Surrogate-model predictions for possibly hypothetical materials (not calculations)

Calculations on the junction between Mg₀.₁₈₇₅Zn₀.₈₁₂₅O and Al₀.₄₃₇₅Ga₀.₅₆₂₅N, coherently strained to (101̄0)-oriented AlN with ML-HSE06 + spin-orbit coupling (remark: this method failed a lab check) yield a band offset VBM(Mg₀.₁₈₇₅Zn₀.₈₁₂₅O) − VBM(Al₀.₄₃₇₅Ga₀.₅₆₂₅N) of 0.29 eV.